Provenance: each value below was estimated by a machine-learned model emulating the named method, and none was calculated or measured. Some random noise has been added.

For reference, the estimated HSE06 pair binding energy (neutral charge states, negative if unbound) for Cu substituting for Si with Zr on the Si sublattice as its nearest neighbour in SiGe (F-43m) is about 1.2 eV.
Using estimated HSE06, we find that the vacancy-dopant cluster binding energy (amount by which the neutral cluster lies below all its isolated neutral parts) for the dopant-decorated vacancy Se2Te2V in germanium is about 8.94 eV.
We report the estimated HSE06 neutral-state binding energy for SiGe, ordered as zinc blende (the real alloy is random) containing one Pd atom in an interstitial position and Au at an interstitial site as nearest neighbours as 1.0 eV.
Going by estimated HSE06, the trapping energy (energy released when the neutral cluster binds one more neutral interstitial) for the In4V cluster in silicon with interstitial Hf attached should be 0.8 eV.
As for Cl on the Ge sublattice and the Be-on-Ge substitution in adjacent positions in the germanium lattice, the neutral complex binding energy with estimated HSE06 comes out at 1.8 eV.
